Machine-learning estimates, not calculations

| formula | symmetry | case | functional | result |
|---|---|---|---|---|
| alpha-quartz germanium dioxide | - | chlorine-hydrogen pair (Cl_{i}–H_{i}) | surrogate HSE06 | binding energy (positive if they attract) (Cl_i(-1) + H_i(+1) → Cl_i–H_i(0)) 1.96 eV |
| zinc-blende boron nitride | - | zirconium-manganese pair (Zr_{B}–Mn_{i}) | ML-estimated HSE06 | binding energy (positive if they attract) (between neutral defects) 1.96 eV |
| β-gallium oxide | C2/m | sulfur-tellurium pair (S_{O}–Te_{O}) | ML-predicted HSE06 | binding energy (positive if they attract) (between neutral defects) 0.2 eV |
| α-tin monoxide | P4/nmm | indium-indium pair (In_{Sn}–In_{Sn}) | estimated HSE06 | binding energy (positive if they attract) (In_Sn(-1) + In_Sn(-1) + h⁺ → In_Sn–In_Sn(-1)) 0.05 eV |